Approximate values: calculated results with some random noise added.

The value we adopt for the approximate r2SCAN minimum energy found with respect to the nearest pair for charge +2 and defect–defect distance 4.01 Å of As on Ge's site next to Bi on Ge's site in diamond-cubic Ge (Fd-3m) is -0.19 eV.
Estimated ΔEm for 3D migration for V_O-mediated S_O diffusion in rock-salt MgO (q = 0) (approximate r2SCAN): about 4.8 eV.
Next is migration of the Co interstitial in zircon-type ZrSiO4 (q = +1, unpaired electrons: 2) (remark: By the program's test, r2SCAN's top is a crossing of two electronic states, and not a smooth saddle), where approximate r2SCAN puts the Em (3D, upper bound) at about 2.23 eV.
The approximate r2SCAN number for the charge-state transition level (2−/−) referenced to the VBM of Mg on C's site next to interstitial C in C (Fd-3m) is about 4.0 eV.
Result for the Al0.0625Ga0.9375As0.5625Sb0.4375/Al0.75Ga0.25As0.6875Sb0.3125 heterojunction grown on InP(001), approximate HSE06+SOC level, conduction band offset ΔEc (positive if lower in the first layer): about 0.09 eV.
Density functional theory with approximate HSE06 puts the dopant energy at the interface relative to that in bulk GaAs for B in place of Al or Ga at the interface of AlAs on GaAs(001) (1.56×10¹⁴ per cm²) at about 0.0 eV.
The charge-state transition level (4+/5+) referenced to the VBM for the (N_O + Si_Hf) complex in ferroelectric orthorhombic HfO2 (remark: N_O–Si_Hf(+5) has rearranged away from the named sites; N_O–Si_Hf(+5) may not be converged; N_O–Si_Hf(+4) has rearranged away from the named sites), according to approximate HSE06, is 1.74 eV.
Turning to 3R-CuCrO2(1-102) on monoclinic Ga2O3(100), the approximate r2SCAN+rVV10 with HSE06 band edges conduction band offset ΔEc (positive if lower in the substrate) amounts to about 0.96 eV.
If you need the binding energy (energy cost of separating the pair) for P_C^+ + N_i^- ⇌ (P_C–N_i)^0 for the (P_C + N_i) complex in 4H-SiC (remark: N_i can rearrange into a lower defect), approximate HSE06 gives about 0.6 eV.
